Rough figures, taken from calculations and perturbed at random

At the approximate hybrid DFT (HSE06) level, Al on Mg's site next to Ti on Mg's site in MgO (space group Fm-3m) shows an E_bind (Al_Mg⁺ + Ti_Mg⁰ + e⁻ -> (Al_Mg–Ti_Mg)⁰, energy released on pairing) of 0.11 eV.
At the approximate hybrid DFT (HSE06) level, a S–Ga defect pair (S_Si–Ga_Si) in Si shows an E_bind (Fermi level at the conduction band minimum, energy released on pairing) of 0.8 eV.
At the approximate hybrid DFT (HSE06) level, a Sn–Mg defect pair (Sn_In–Mg_Zn) in InGaZnO₄ (space group P2/m) (an ordered alloy) shows an E_bind (Fermi level at the conduction band minimum, energy released on pairing) of 0.1 eV.
According to approximate hybrid DFT (HSE06), Mg on Hf's site next to Sn on Hf's site in monoclinic HfO2 (space group P21/c) has an E_bind (Fermi level in the middle of the gap, energy released on pairing) of 0.11 eV.
At the approximate hybrid DFT (HSE06) level, a Ga–Ga defect pair (Ga_Hf–Ga_Hf) in ordered Hf₀.₅Zr₀.₅O₂ (space group Pc) (an ordered alloy) shows an E_bind (Ga_Hf⁻ + Ga_Hf⁻ -> (Ga_Hf–Ga_Hf)²⁻, energy released on pairing) of 0.07 eV.
At the approximate hybrid DFT (HSE06) level, Y on Al's site next to a vacancy of O in alpha-Al2O3 (space group R-3c) shows an E_bind (Fermi level at the conduction band minimum, energy released on pairing) of 1.93 eV.
According to approximate hybrid DFT (HSE06), a C–C defect pair (Cᵢ–C_Si) in 4H-SiC has an E_bind (C_Si⁰ + Cᵢ⁰ -> (C_Si–Cᵢ)⁰, energy released on pairing) of 3.52 eV.
At the approximate hybrid DFT (HSE06) level, a vacancy–Si defect pair (Va_N–Si_B) in c-BN (remark: v_N can rearrange into a lower defect) shows an E_bind (Si_B⁺ + Va_N⁺ -> (Si_B–Va_N)²⁺, energy released on pairing) of 0.12 eV.
According to approximate hybrid DFT (HSE06), a Sn–S defect pair (Sn_Ga–S_O) in beta-Ga₂O₃ (space group C2/m) (remark: S_O–Sn_Ga(+5) may not be converged; S_O(+4) may not be converged; the host may rearrange around S_O(+4)) has an E_bind (S_O⁴⁺ + Sn_Ga⁺ -> (S_O–Sn_Ga)⁵⁺, energy released on pairing) of -1.98 eV.
At the approximate hybrid DFT (HSE06) level, a Cl–Cl defect pair (Cl_S–Cl_S) in 2H-WS₂ shows an E_bind (neutral pair from neutral constituents, energy released on pairing) of 0.5 eV.
At the approximate hybrid DFT (HSE06) level, a vacancy–Sc defect pair (Va_N–Sc_Ga) in GaN shows an E_bind (neutral pair from neutral constituents, energy released on pairing) of 0.95 eV.
According to approximate hybrid DFT (HSE06), Y on Al's site next to a vacancy of Al in wurtzite AlN (space group P63mc) (remark: Y_Al–v_Al can rearrange into a lower defect; v_Al can rearrange into a lower defect) has an E_bind (Y_Al⁰ + Va_Al⁰ -> (Y_Al–Va_Al)⁰, energy released on pairing) of 0.34 eV.
At the approximate hybrid DFT (HSE06) level, a B–B defect pair (B_Ga–B_Ga) in GaAs shows an E_bind (B_Ga⁰ + B_Ga⁰ -> (B_Ga–B_Ga)⁰, energy released on pairing) of 0.07 eV.
At the approximate hybrid DFT (HSE06) level, a N–Mg defect pair (N_O–Mg_In) in bixbyite In₂O₃ (space group Ia3̄) shows an E_bind (Fermi level at the conduction band minimum, energy released on pairing) of -0.49 eV.
At the approximate hybrid DFT (HSE06) level, a F–Nb defect pair (Fᵢ–Nb_Zr) in monoclinic ZrO₂ (remark: Nb_Zr–F_i can rearrange into a lower defect; F_i can rearrange into a lower defect) shows an E_bind (Nb_Zr⁰ + Fᵢ⁻ -> (Nb_Zr–Fᵢ)⁻, energy released on pairing) of 0.32 eV.
At the approximate hybrid DFT (HSE06) level, O on N's site next to P on Si's site in beta-Si3N4 (space group P63/m) (remark: the host may rearrange around O_N(0)) shows an E_bind (neutral pair from neutral constituents, energy released on pairing) of 3.14 eV.
According to approximate hybrid DFT (HSE06), a Si–N defect pair (Si_Y–N_O) in cubic Y₂O₃ (remark: some electrons of Si_Y(-2) may be the host's own) has an E_bind (Fermi level at the conduction band minimum, energy released on pairing) of 0.24 eV.